All values below are estimates from a machine-learned model of what the named method would give, not calculations or measurements. Some random noise has been added.

Entry for the palladium interstitial at the amorphous Ti0.6Zn0.4O1.6/SiGe(100) interface (remark: an idealized interface; a learned potential made the glass): surrogate DFT-r2SCAN dopant segregation energy = -0.53 eV.
This section concerns one tin atom in place of a host Si atom where GdSi meets SiGe(110) (remark: an idealized interface), whose segregation energy (minimum dopant energy over interface sites minus its energy within the semiconductor) in surrogate DFT-r2SCAN is about -0.59 eV.
The entry for the Pt_i defect at the Si(110) face beneath a layer of NbH2 (relaxed from COD 9009022) (remark: an idealized interface) records the surrogate DFT-r2SCAN interface segregation energy (lowest-energy interface site minus semiconductor bulk site) as -2.43 eV.
For the interface segregation energy of the ruthenium interstitial where WGe2 (MoSi2 type) meets Si(111) (remark: an idealized interface), surrogate DFT-r2SCAN yields -2.1 eV.
Surrogate DFT-r2SCAN predicts the segregation energy for an extra chromium atom between lattice sites at the interface that Si(100) forms with amorphous Ta0.7La0.3O2.2 (remark: an idealized interface; a learned potential made the glass) to be 0.27 eV.
Using surrogate DFT-r2SCAN, we find that the best-site segregation energy (interface minus semiconductor interior) for an interstitial hafnium atom at the plane of contact between Mo3P and Si(111) (remark: an idealized interface) is about -1.80 eV.
